Au2 Ga2 Mg1 [P-3m1]; ML-HSE06; E_form -0.4 eV/atom
Al1 Hf2 Mg1 N4 [P4/mmm]; ML-r2SCAN; E_form -1.6 eV/atom